{"formula": "CrF5O5Sn3", "sg": "#166", "xc": "ML-DFT-r2SCAN", "zero-point energy (ZPE) [meV/atom]": 64.7}
{"formula": "NbZnSc", "sg": "Imma", "xc": "ML-DFT-r2SCAN", "volume-specific absorption cross-section σ_abs/V of a small sphere in H₂O (700–1350 nm) [μm²/μm³]": 4.72}
{"formula": "TaCN3", "sg": "R32", "xc": "ML-r2SCAN+rVV10", "m_h* (∥ c) [m_e]": 0.86}
{"formula": "Na3NbO4", "sg": "#31", "xc": "ML-DFT-r2SCAN", "average LO phonon energy [meV]": 60.8}